At the ML-r2SCAN+U and HSE06 level, Cs2 F6 Mn1 (space group Fm-3m) shows an electronic permittivity of 2.2.